# Predictions of a model fitted to DFT for real and hypothetical materials (not first-principles results)

silver(110) (Fm-3m)/RbDyS2(0001) (R-3m) contact by ML-r2SCAN+rVV10 with HSE06 band edges (remark: this method failed a lab check; 4f levels left out) → hole barrier 0.2 eV
Ti3InN(111) (Pm-3m)/zinc selenide (111)A (F-43m) contact by ML-r2SCAN+rVV10 with HSE06 band edges (remark: this method failed a lab check) → hole barrier 1.6 eV
Pd3Se4(0001) (R-3m)/KNdTe2(10-14) (R-3m) contact by ML-r2SCAN+rVV10 with HSE06 band edges (remark: this method failed a lab check; 4f levels left out) → hole barrier 0.3 eV
CoGa(110) (Pm-3m)/zinc thiogallate (100) (I-4) contact by ML-r2SCAN+rVV10 with HSE06 band edges (remark: this method failed a lab check) → hole barrier 1.9 eV
tantalum nitride (10-11) (P-62m)/arsenic trisulfide (010) (P21/c) contact by ML-r2SCAN+rVV10 with HSE06 band edges (remark: this method failed a lab check) → hole barrier 1.3 eV
chromium antimonide (10-10) (P63/mmc)/Cu3AsS4(110) (Pmn21) contact by ML-r2SCAN+rVV10 with HSE06 band edges (remark: this method failed a lab check) → hole barrier 0.5 eV
Fm-3m Pd(111) on R-3m RbDyS2(0001) by ML-r2SCAN+rVV10 with HSE06 band edges (remark: this method failed a lab check; 4f levels left out) → hole barrier 0.3 eV
P6/mmm FeSn(0001) on Pnma Bi2S3(100) by ML-r2SCAN+rVV10 with HSE06 band edges (remark: this method failed a lab check) → hole barrier 1.7 eV
LaCu2(0001) (P6/mmm)/cadmium fluoride (110) (Fm-3m) contact by ML-r2SCAN+rVV10 with HSE06 band edges (remark: this method failed a lab check) → hole barrier 5.3 eV
niobium digermanide (0001) (P6222)/MgO2H2(0001) (P-3m1) contact by ML-r2SCAN+rVV10 with HSE06 band edges (remark: this method failed a lab check) → hole barrier 3.6 eV
platinum ditelluride (0001) (P-3m1)/bismuth oxyselenide (103) (I4/mmm) contact by ML-r2SCAN+rVV10 with HSE06 band edges (remark: this method failed a lab check) → hole barrier 0.9 eV
magnesium(10-10) (P63/mmc)/InGaAs2(001) (P-4m2) [zincblende (100)] contact, coincidence cell 4 by ML-r2SCAN+rVV10 with HSE06 band edges (remark: this method failed a lab check) → hole barrier 0.5 eV